# Estimates from a network trained on simulations for real and hypothetical materials

ML-r2SCAN+U on a learned potential's paths gives oxygen diffusion via vacancies in LaCO₄ [C2/c] (ion charge: -2, path: the easiest) an activation energy for migration of 0.48 eV. ML-DFT-r2SCAN predicts that WNi₄ in contact with Si(001) has an interface energy of -0.47 J m⁻².